Estimated by a model fitted to DFT

monoclinic HfO2 [P21/c], Al on Hf's site next to Te on O's site; ML-estimated HSE06 hybrid DFT; E$_b$ (positive = bound) for Al$_{\mathrm{Hf}}^{1-}$ + Te$_{\mathrm{O}}^{6+}$ -> (Al$_{\mathrm{Hf}}$–Te$_{\mathrm{O}}$)$^{5+}$ 4.01 eV